compound  symmetry  system  theory  remark  result
Sr₄AuN  I4₁/a  -  ML-r2SCAN  -  real part of the dielectric constant at a wavelength of 633 nm -1.3
BeGe2Sb2  P42mc  Ge vacancy, in the growth that favours it most  ML-r2SCAN+rVV10 with HSE06 band edges  further charges may be stable  ΔEf(q = +2) with the Fermi energy at the VBM 2.42 eV